Formula & Functional & Remark & Result \\
\hline
In₀.₄₃₇₅Ga₀.₅₆₂₅As/ZnS₀.₆₈₇₅Te₀.₃₁₂₅ heterostructure, strained to GaAs (110) & ML-HSE06 with spin–orbit coupling & this method failed a lab check & VBO (In₀.₄₃₇₅Ga₀.₅₆₂₅As relative to ZnS₀.₆₈₇₅Te₀.₃₁₂₅) 0.79 eV \\
InAs₀.₀₆₂₅P₀.₉₃₇₅/InSb heterostructure, strained to InP (001) & ML-HSE06 with spin–orbit coupling & this method failed a lab check & VBO (InAs₀.₀₆₂₅P₀.₉₃₇₅ relative to InSb) -1.51 eV \\
In₀.₅₆₂₅Al₀.₄₃₇₅As₀.₉₃₇₅Sb₀.₀₆₂₅/In₀.₂₅Al₀.₇₅As₀.₂₅Sb₀.₇₅ heterostructure, strained to InAs (001) & ML-HSE06 with spin–orbit coupling & this method failed a lab check & VBO (In₀.₅₆₂₅Al₀.₄₃₇₅As₀.₉₃₇₅Sb₀.₀₆₂₅ relative to In₀.₂₅Al₀.₇₅As₀.₂₅Sb₀.₇₅) -0.27 eV \\
In0.0625Ga0.9375As/In0.9375Ga0.0625As0.5P0.5 on InP(001) & ML-HSE06 with spin–orbit coupling & this method failed a lab check & VBO (In₀.₀₆₂₅Ga₀.₉₃₇₅As relative to In₀.₉₃₇₅Ga₀.₀₆₂₅As₀.₅P₀.₅) 0.29 eV \\